Surrogate-model predictions

| crystal | symmetry | system | method | remark | result |
|---|---|---|---|---|---|
| alpha-Al2O3 | R-3c | Mn on Al's site next to a vacancy of O | ML-HSE06 | shallow levels aren't counted | transition level above valence band (-1/-2) 7.16 eV |
| polar orthorhombic HfO2 | - | diffusion of interstitial Ti, charge state 0 | estimated HSE06 | - | migration barrier 2.29 eV |
| diamond cubic Si | - | complex of vanadium at a substitutional site and Co at a substitutional site | ML-estimated HSE06 | - | binding energy (positive if they attract) (Fermi level at the valence band's top) 0.42 eV |
| cubic CeO2 | - | complex of a Te-for-O substitution and a C-for-Ce substitution | ML-HSE06 | shallow levels aren't counted | transition level above valence band (-2/-4) 3.38 eV |
| monoclinic ZrO2 | P21/c | vacancy of O next to interstitial Co | ML-HSE06 | shallow levels aren't counted | transition level above valence band (+1/0) 4.06 eV |
| zinc-blende CdTe | - | complex of the Cu interstitial and a Nb-for-Cd substitution | estimated HSE06 | shallow levels aren't counted | transition level above valence band (+2/+1) 1.01 eV |
| alpha-quartz SiO2 | - | complex of the F interstitial and a Re-for-Si substitution | ML-estimated HSE06 | - | binding energy (positive if they attract) (Re_Si(+2) + F_i(0) → Re_Si–F_i(+2)) 2.06 eV |
| 4H-SiC | - | complex of the Li interstitial and a N-for-C substitution | surrogate HSE06 | - | binding energy (positive if they attract) (Fermi level at the conduction band's bottom) 1.18 eV |
| ordered Hf0.5Zr0.5O2 | #7 | complex of the Mn interstitial and a vacancy on the O sublattice, ordered arrangement of the alloy atoms | ML-predicted HSE06 | shallow levels aren't counted | transition level above valence band (+4/+3) 2.17 eV |
| zinc-blende SiGe | F-43m | Co on Ge's site next to Mg on Ge's site, an ordered alloy | estimated HSE06 | shallow levels aren't counted | transition level above valence band (-1/-2) 0.67 eV |
| monoclinic Ga2O3 | - | complex of a Te-for-O substitution and a Ge-for-Ga substitution | ML-predicted HSE06 | - | binding energy (positive if they attract) (between neutral defects) 0.01 eV |
| zinc-blende GaP | #216 | complex of the Co interstitial and a Sn-for-Ga substitution | surrogate HSE06 | - | binding energy (positive if they attract) (Sn_Ga(+1) + Co_i(0) → Sn_Ga–Co_i(+1)) 0 eV |
| ordered crystalline InGaZnO4 | - | diffusion of interstitial Pt, charge state +1 | estimated HSE06 | - | migration barrier 1.09 eV |
| zircon (ZrSiO4) | - | complex of an I-for-O substitution and a Hf-for-Si substitution | ML-predicted HSE06 | - | binding energy (positive if they attract) (Hf_Si(+1) + I_O(+3) → Hf_Si–I_O(+4)) 0.95 eV |
| tetragonal GeO2 | - | complex of the H interstitial and a Cu-for-Ge substitution | surrogate HSE06 | shallow levels aren't counted | transition level above valence band (-1/-2) 1.91 eV |
| diamond-cubic Ge | - | complex of Re at a substitutional site and Ga at a substitutional site | ML-estimated HSE06 | - | binding energy (positive if they attract) (Fermi level at the valence band's top) 1.05 eV |
| GaSb | F-43m | Na migration by the vacancy mechanism, zinc-blende, on Ga's site, paired with a vacancy of Ga, charge -3 | ML-predicted r²SCAN | - | migration barrier 1.98 eV |
| zinc-blende GaAs | - | complex of a Mo-for-Ga substitution and a Cl-for-As substitution | surrogate HSE06 | - | binding energy (positive if they attract) (Cl_As(0) + Mo_Ga(-1) → Cl_As–Mo_Ga(-1)) 0.98 eV |
| sinoite (Si2N2O) | - | complex of a Hf-for-Si substitution and a C-for-O substitution | ML-estimated HSE06 | - | binding energy (positive if they attract) (C_O(+1) + Hf_Si(0) + 2 h⁺ → C_O–Hf_Si(+3)) 1.05 eV |
| C-type Y2O3 | - | complex of a vacancy on the Y sublattice and a C-for-O substitution | ML-predicted HSE06 | - | binding energy (positive if they attract) (C_O(+6) + v_Y(-1) → C_O–v_Y(+5)) 5.54 eV |
| zinc-blende BN | - | migration of the I_N–V_N pair, charge state +3 | estimated r²SCAN | - | migration barrier 7.22 eV |
| 2H-WS2 | - | complex of a Ni-for-W substitution and a Cd-for-W substitution | estimated HSE06 | shallow levels aren't counted | transition level below conduction band (-1/-2) 0.76 eV |
| ZnTe | #216 | complex of a N-for-Te substitution and a Ga-for-Zn substitution | ML-estimated HSE06 | - | binding energy (positive if they attract) (Ga_Zn(+1) + N_Te(-1) → Ga_Zn–N_Te(0)) 0.6 eV |
| hexagonal GaN | - | complex of the vanadium interstitial and the Ni interstitial | estimated HSE06 | - | binding energy (positive if they attract) (Ni_i(0) + vanadium_i(0) → Ni_i–vanadium_i(0)) 0.72 eV |